crystal, symmetry, case, theory, remark, result
CrSi3GeSe3S6, R-3, -, ML-r2SCAN+rVV10 shifted to the HSE06 gap, -, refractive index at 589 nm 2.91
Ga2SbN, I-42d, absolute temperature 300 K, ML-r2SCAN+rVV10, -, frequency at 50% cumulative lattice thermal conductivity 53.8 1/cm
La2MnPd3In2, P2, -, ML-r2SCAN, -, density of states at the Fermi level with spin-orbit coupling 0.532 per eV per atom
CaSnO3, R-3, "Sb on Sn's site, in the growth that favours it most", ML-r2SCAN with HSE06 band edges, further charges may be stable, formation energy E_f of the defect with charge -1 for a Fermi level at the top of the valence band 5.32 eV
Ti2HfYSi2, I4mm, -, ML-r2SCAN, -, vt 3.35 km s⁻¹
MnYbO4, P21, -, ML-r2SCAN+U shifted to the HSE06 gap, -, photovoltaic efficiency limit of a 0.5 μm film from direct optical transitions 10.8 %
Al9LaSr2, R-3m, -, ML-r2SCAN, -, unscreened intraband plasma energy 3.68 eV
Ca4GeBP5, Cm, -, ML-r2SCAN, -, Poisson coefficient 0.247
K2TeSe, Pnma, -, ML-r2SCAN+rVV10, -, electron effective mass me* along the c direction 1.02 mₑ
Pb5GeBr12, C2/m, -, ML-r2SCAN+rVV10, -, density-of-states mass of conduction electrons 0.61 mₑ
Ir3PdPt2Rh3W3, Pmmm, -, ML-r2SCAN, -, interband part of Im ε(ω) at a photon energy of 3 eV 26.1
Pd4Ba2Si3Ge, P-4m2, -, ML-r2SCAN, -, density of states at the Fermi level with spin-orbit coupling 0.539 per eV per atom
Ag2S5, Cc, -, ML-r2SCAN+rVV10, -, universal anisotropy 1.21
InNiNaF6, P-31c, -, ML-r2SCAN+U shifted to the HSE06 gap, -, optical birefringence (λ → ∞) 0.041
Ca2TaCrO6, P-3m1, -, ML-r2SCAN+U, -, ΔE to next CB (same spin) 0.16 eV
silver gallium telluride, I-42d, -, ML-r2SCAN+rVV10 shifted to the HSE06 gap, -, predicted blueshift of the absorption onset from the bandgap 0.128 eV
KCoO3N, Pnma, -, ML-r2SCAN shifted to the HSE06 gap, -, Vd 14.7
Ga4N5F7, P1, -, ML-r2SCAN+U, -, Pugh ratio (K/G) 1.89
InCs2AsTe, C2/m, -, ML-r2SCAN and r2SCAN+rVV10, -, highest polar LO phonon frequency 213 1/cm
Ca8Sn11MoO32, C2, -, ML-r2SCAN, -, predicted band gap including spin-orbit coupling 0.94 eV
PbGe3O7, R-3, absolute temperature 300 K, ML-r2SCAN+U, -, median phonon lifetime (heat-carrying modes) 7.3 ps
Ba4CaHg2O9C, Cmm2, -, ML-r2SCAN+U+rVV10, -, V/N 17.2 Å3/atom
Pd11CuAl4Y2, Cmcm, -, ML-r2SCAN, -, mean imaginary part of the interband dielectric function from 800 to 2500 nm 41.4
Ti8OS4, P-4m2, -, ML-r2SCAN, -, hyperbolic bandwidth 0.000 eV